None of the values below was calculated or measured; each is a machine-learned estimate of what the named method would yield. Some random noise has been added.

The ML-predicted HSE06 number for the pair stabilization energy (energy saved by combining two neutral defects into a neutral complex) of substitutional Ca on the Si site adjacent to a substitutional Bi atom in Si is 2.0 eV.
For an interstitial Co atom trapped by a dopant-vacancy complex of composition Mg2V in germanium, we find the ML-predicted HSE06 neutral-interstitial binding energy to be 2.0 eV.
When the Sc interstitial bound to a vacancy with two Be on neighbouring lattice sites in Si (Fd-3m) (remark: all defects neutral) is treated with ML-predicted HSE06, the interstitial trapping energy is about 3.9 eV.
The ML-predicted HSE06 number for the capture energy (drop in energy on adding one neutral interstitial to the neutral cluster) of interstitial Al trapped by a monovacancy with four Be substituted in its first shell in Si is 3.32 eV.
Here the pair dissociation energy (energy needed to split the neutral pair into isolated neutral defects) for the H-on-Si substitution immediately neighbouring one W atom in an interstitial position in Si (Fd-3m) is given by ML-predicted HSE06 as 2.5 eV.
The ML-predicted HSE06 data give the neutral binding energy (referenced to the two isolated neutral defects, positive if pairing is favoured) for the nearest-neighbour pair of a single Cu interstitial and As substituting for Ge in SiGe (F-43m) as 0.2 eV.
We report the ML-predicted HSE06 defect-defect binding energy for C on the Ge sublattice as a nearest neighbour of Si on a host lattice site in Ge (remark: all defects neutral) as 0.17 eV.
The ML-predicted HSE06 value of the defect-pair binding energy for interstitial Fe immediately neighbouring a single Cd atom replacing Si in SiGe (F-43m) (remark: all defects neutral) is about 1.6 eV.
The pair dissociation energy (energy needed to split the neutral pair into isolated neutral defects) for the first-neighbour pair formed by the Te_Si substitutional defect and Zn at a site normally held by Si in silicon, according to ML-predicted HSE06, is 2.5 eV.
With exchange and correlation described by ML-predicted HSE06, the pair binding energy (neutral charge states, negative if unbound) for a defect pair in SiGe, ordered as zinc blende (the real alloy is random) with a single N interstitial next to an interstitial Cr atom is 2.1 eV.
We consider the defect in germanium made by adding a single Ru interstitial to a vacant site bordered by four Bi in substitutional positions, for which the ML-predicted HSE06 capture energy (drop in energy on adding one neutral interstitial to the neutral cluster) is 0.8 eV.
At the ML-predicted HSE06 level, the cluster binding energy (isolated neutral vacancy and dopants minus the neutral cluster) for the vacancy-centred Te2P2V cluster in Ge is 7.27 eV.
